Ho(SeO3)Br (space group Pnma), (101) surface, from the bulk band edges / ML-r²SCAN (remark: 4f levels left out) / ionization potential 7.76 eV